Crystal	Symmetry	Method	Estimated band gap [eV]
C$_{20}$H$_{34}$N$_4$O$_{18}$Nb$_2$	P$\bar{1}$, #2	ML-hybrid DFT (HSE06)	4.06
Zn4PSe2I	I-42m	ML-hybrid DFT (HSE06)	2.48